Values estimated by a neural network for known or invented materials (not simulated directly)

MgThN2 (space group I41/amd) by ML-r2SCAN shifted to the HSE06 gap => refractive index at 589 nm (across c) 2.74
MgNiTi3O8 (space group R-3m) by ML-r2SCAN+U shifted to the HSE06 gap => refractive index at 589 nm (across c) 2.22
ZnHfN2 (space group I-42d) by ML-r2SCAN shifted to the HSE06 gap => refractive index at 589 nm (across c) 2.54
IMnNa2O6 (space group R3) by ML-r2SCAN+U shifted to the HSE06 gap => refractive index at 589 nm (across c) 2.06
SrIn2C2 (space group R-3m) by ML-r2SCAN+rVV10 shifted to the HSE06 gap => refractive index at 589 nm (across c) 3.72
Rb2NaTaSe4 (space group I-42m) by ML-r2SCAN+rVV10 shifted to the HSE06 gap => refractive index at 589 nm (across c) 2.31
KNpBr6 (space group R-3) by ML-r2SCAN+rVV10 shifted to the HSE06 gap => refractive index at 589 nm (across c) 2.23
CsK4RbNaAt5Se (space group P63) by ML-r2SCAN+rVV10 shifted to the HSE06 gap => refractive index at 589 nm (across c) 1.91
BaBiS2F (space group P4/nmm) by ML-r2SCAN shifted to the HSE06 gap => refractive index at 589 nm (across c) 3.98
Cs3CdH5 (space group I4/mcm) by ML-r2SCAN shifted to the HSE06 gap => refractive index at 589 nm (across c) 1.81
KLaTe2 (space group I4/mcm) by ML-r2SCAN+rVV10 shifted to the HSE06 gap => refractive index at 589 nm (across c) 2.92
Sc6SeO12 (space group R-3) by ML-r2SCAN shifted to the HSE06 gap => refractive index at 589 nm (across c) 2.08
CaHgLa(PO4)3 (space group R3c) by ML-r2SCAN+U shifted to the HSE06 gap => refractive index at 589 nm (across c) 1.85
YHCl2 (space group P63/mmc) by ML-r2SCAN+rVV10 shifted to the HSE06 gap => refractive index at 589 nm (across c) 2.01
Sr6As3H2I (space group P-3m1) by ML-r2SCAN shifted to the HSE06 gap => refractive index at 589 nm (across c) 2.86
Sr3YRhO6 (space group R-3c) by ML-r2SCAN shifted to the HSE06 gap => refractive index at 589 nm (across c) 2.03
AgGa5Te8 (space group P-42m) by ML-r2SCAN+rVV10 shifted to the HSE06 gap => refractive index at 589 nm (across c) 3.52
Ba5(TaO4)3Cl (space group P63/m) by ML-r2SCAN shifted to the HSE06 gap => refractive index at 589 nm (across c) 1.90
CdMgF6 (space group R-3) by ML-r2SCAN shifted to the HSE06 gap => refractive index at 589 nm (across c) 1.91
LiMgCr2MoF13 (space group P-31c) by ML-r2SCAN+U shifted to the HSE06 gap => refractive index at 589 nm (across c) 1.57
BaBi4Ge4O15 (space group I4/mmm) by ML-r2SCAN shifted to the HSE06 gap + SOC => refractive index at 589 nm (across c) 2.23
SrMg2RuH8 (space group P-3m1) by ML-r2SCAN shifted to the HSE06 gap => refractive index at 589 nm (across c) 2.05
NiSc2O4 (space group P4/mbm) by ML-r2SCAN+U shifted to the HSE06 gap => refractive index at 589 nm (across c) 2.06
LiBi4F13 (space group I-4) by ML-r2SCAN shifted to the HSE06 gap => refractive index at 589 nm (across c) 1.78
Bi2SrHfO6 (space group R-3m) by ML-r2SCAN shifted to the HSE06 gap => refractive index at 589 nm (across c) 2.34
Rb2ZrF5I (space group I4mm) by ML-r2SCAN+rVV10 shifted to the HSE06 gap => refractive index at 589 nm (across c) 1.62
Li3CuAl2O4F2 (space group P63/mmc) by ML-r2SCAN shifted to the HSE06 gap => refractive index at 589 nm (across c) 1.79
CsCdBr3 (cesium cadmium tribromide) (space group P4/mbm) by ML-r2SCAN shifted to the HSE06 gap + SOC => refractive index at 589 nm (across c) 2.00
KBiZn2Cl8 (space group R-3) by ML-r2SCAN shifted to the HSE06 gap + SOC => refractive index at 589 nm (across c) 2.00
MgZrS3 (space group R-3) by ML-r2SCAN shifted to the HSE06 gap => refractive index at 589 nm (across c) 3.01
Rb2SnHF5 (space group I4mm) by ML-r2SCAN+rVV10 shifted to the HSE06 gap => refractive index at 589 nm (across c) 1.48
In2H2OCl (space group P4mm) by ML-r2SCAN shifted to the HSE06 gap => refractive index at 589 nm (across c) 2.60